Estimates, from a fitted model

compound | ML-estimated band-gap energy [eV]
sodium rubidium samarium bromide (Na0.6Rb2.4SmBr6): 4.9
Li2Mo(I2O7)2: 3.2
potassium iridium oxide (K4IrO4): 1.0
ZrGeTe3.2S0.8: 0.72
BaTa2Tl2B2S10: 2.0
AgAlCl6Rb2 (Fm-3m, No. 225): 4.9
CdIn4As4S: 0.59
BaH7C3N5: 5.0